Surrogate-model predictions

When a complex of a substitutional S impurity at the C site and a F interstitial in 3C-carborundum is calculated with estimated HSE06, the binding energy for neutral defects (isolated defects minus complex) is 3.34 eV.